Estimates, from a fitted model

# ML-estimated hardness [GPa]; ML-estimated θ_D [K]; ML-estimated ΔH_f [eV per atom]; ML-estimated thermal conductivity [W/(m K)]; ML-estimated bulk modulus B [GPa]
GdS₂ is 3.5, 310, -1.96, 2.13, 86
Br₂O₃ is 1.4, 190, -0.04, 2.10, 16.6
Ca2Si3Os is 7.4, 370, -0.56, 5.9, 89
Nb₀.₉Rh₀.₁ is 4.1, 300, -0.12, 28.1, 194
CrO is 9, 510, -1.94, 15.2, 150
Hf₄TaN₅ is 23, 440, -1.81, 32.3, 285
CaO₆ is 1.9, 310, -0.84, 1.99, 24.5
LaAu6 (Pm-3m) is 2.2, 160, -0.38, 27.5, 119
CoS₂O₅ is 3.2, 310, -1.31, 2.80, 28.1
MgWS₄ is 2.5, 240, -0.86, 2.60, 39.5
Cr₂IrS is 6.3, 340, -0.42, 4.00, 166
NaAsH₂O₄ is 1.6, 340, -1.50, 1.90, 31.5
YbBIr₃ is 7.9, 270, -0.57, 13.2, 247
InSiS₃ is 2.6, 250, -0.77, 1.61, 36.0
YMn2Si1.94Ge0.06 is 5.8, 480, -0.59, 14.7, 110
EuRh₄Sb₁₀Ge₂ is 5.0, 240, -0.45, 2.09, 95
Ca₃Se₂O₉ is 3.5, 400, -2.14, 2.53, 70
Ni₂Si₀.₉Ge₀.₁ is 6.6, 420, -0.47, 23.6, 189
Be₃Si₆Al₂S₁₈ is 4.1, 390, -1.00, 2.66, 49.9
K₃Tc₀.₂W₁.₈ is 0.9, 120, 0.33, 7.7, 13.9
Ta0.9733Ba0.0267 is 2.0, 250, 0.00, 29.4, 181
Gd₄Be₃S₉ is 3.9, 320, -1.90, 1.68, 77
Fe₀.₉₇Ni₀.₀₃P is 8, 640, -0.53, 7.5, 188
Pr₂MgSn₂ is 3.1, 250, -0.77, 6.9, 57